A fitted model's guesses for materials that may not exist:

We ran ML-HSE06 hybrid DFT on rhombohedral ordered Ta₀.₅Nb₀.₅FeSb (R3m) and found that its predicted minimum direct band gap is 1.95 eV. When hexagonal CaRu₂Zn₁₀ (P6̄2m) is calculated with ML-r2SCAN meta-GGA, the Im ε_inter at ħω = 2 eV is 20.1.